Values estimated by a neural network for real and hypothetical materials (not first-principles results).

Task: estimate the ML-HSE06 hybrid DFT result for Ta<sub>2</sub>Nb<sub>2</sub>C<sub>3</sub>S<sub>2</sub> (P-3m1).
Answer: estimated bandgap 0.00 eV

Q: What does ML-r2SCAN+rVV10 with HSE06 band edges give for a CuMnAs (001) (P4/nmm)/CaPtO<sub>3</sub> (010) (Cmcm) Schottky contact (remark: this method failed a lab check)?
A: The φ<sub>Bn</sub> is 1.18 eV.

Q: What does ML-r2SCAN meta-GGA give for CuSr4Al (C2/m)?
A: The plasma energy ħω_p is 2.57 eV.

Q: What does ML-r2SCAN with HSE06 band edges give for Tm substituting for Cd in CdGaPS (R3m) (remark: further charges may be stable; 4f levels left out)?
A: The acceptor ionization energy (0/-) is 2.31 eV.

Q: What does ML-DFT (PBEsol) give for Hf3TiO8 (P-43m)?
A: The ε<sub>∞</sub> is 5.78.

Q: What does ML-r2SCAN meta-GGA give for Tl2SiH2F4 (C2/m)?
A: The average electron effective mass is 0.66 m_0.

Q: What does ML-r2SCAN meta-GGA give for amorphous Si71Ca19B10 oxynitride with 16% N (remark: a learned potential made the glass)?
A: The zero-frequency dielectric constant is 6.32.

Task: estimate the ML-r2SCAN+rVV10 with HSE06 band edges result for P21/m Ta2Se3(10-1) on F-43m CdS(100) (remark: this method failed a lab check).
Answer: φ<sub>Bn</sub> 0.60 eV

Task: estimate the ML-r2SCAN+rVV10 result for bilayer CaCl<sub>2</sub>O<sub>4</sub> (remark: this method failed a lab check).
Answer: energy per unit area required to separate the layers 0.309 J m⁻²

Task: estimate the ML-r2SCAN meta-GGA result for the (010) surface of In2SiO3 (Cmc21).
Answer: VBM depth below vacuum 4.58 eV

Task: estimate the ML-r2SCAN with HSE06's shift result for amorphous 75.7HfO<sub>2</sub>–13Al<sub>2</sub>O<sub>3</sub>–11.3WO<sub>3</sub> (mol%) (remark: a learned potential made the glass; this method failed a lab check).
Answer: estimated E<sub>g</sub> (Tauc) 4.32 eV

Task: estimate the ML-r2SCAN meta-GGA result for the Zr<sub>2</sub>V<sub>4</sub>Si<sub>3</sub>C<sub>3</sub>(021) surface (C2/c).
Answer: WF 3.91 eV

Task: estimate the ML-r2SCAN with HSE06 band edges result for the ScAs/GaN (000-1) contact (remark: this method failed a lab check).
Answer: φ<sub>Bn</sub> 0.48 eV

Task: estimate the ML-r2SCAN meta-GGA result for La<sub>8</sub>As<sub>9</sub>P<sub>3</sub>Pd<sub>16</sub> (I-4m2).
Answer: plasma energy ħω_p 2.57 eV

Task: estimate the ML-r2SCAN meta-GGA result for the Ti<sub>4</sub>Sn<sub>2</sub>C<sub>3</sub>(0001) surface (P-3m1).
Answer: WF 5.00 eV

Q: What does ML-r2SCAN meta-GGA give for Sc<sub>2</sub>HfS<sub>5</sub> (Cmcm)?
A: The ε<sub>∞</sub> is 6.61.

Task: estimate the ML-HSE06 + spin-orbit coupling result for the HgZnS (Hg fraction 0.5)–ZnMgSe (Zn fraction 0.8125) heterointerface grown on GaAs(001) (remark: this method failed a lab check).
Answer: valence band offset of Hg<sub>0.5</sub>Zn<sub>0.5</sub>S with respect to Zn<sub>0.8125</sub>Mg<sub>0.1875</sub>Se -0.14 eV

Q: What does ML-r2SCAN with hybrid band edges give for the SiGe/LaPO<sub>4</sub> interface (remark: a learned potential made the glass; this method failed a lab check)?
A: The CBO (LaPO<sub>4</sub> minus SiGe) is 3.45 eV.

Q: What does ML-r2SCAN with HSE06 band edges give for interstitial K in K2Pt(IO3)6 (P3) (remark: further charges may be stable)?
A: The donor level (+/0) above E<sub>v</sub> is 2.53 eV.

Q: What does ML-r2SCAN+rVV10 give for La (001) on top of Ti-terminated TiB<sub>2</sub> (0001) (remark: this method failed a lab check)?
A: The reversible work per unit area to separate the interface into two free surfaces is 2.74 J m⁻².

Q: What does ML-r2SCAN with HSE06's shift give for amorphous 88.7P<sub>2</sub>O<sub>5</sub>–11.3SrO (mol%) (remark: a learned potential made the glass; this method failed a lab check)?
A: The estimated E<sub>g</sub> (Tauc) is 7.24 eV.

Task: estimate the ML-r2SCAN+U result for Cu<sub>3</sub>MnAl<sub>4</sub>O<sub>9</sub> (C2/m).
Answer: bulk modulus B 179 GPa

Task: estimate the ML-r2SCAN meta-GGA result for a-Sn<sub>0.61</sub>Sr<sub>0.27</sub>La<sub>0.12</sub>O<sub>0.835</sub>N<sub>0.557</sub> (remark: a learned potential made the glass).
Answer: formation energy per atom -1.66 eV atom⁻¹

Task: estimate the ML-r2SCAN with HSE06's shift result for amorphous Al64Si36 oxynitride with 20% N (remark: a learned potential made the glass; this method failed a lab check).
Answer: estimated E<sub>g</sub> (Tauc) 5.43 eV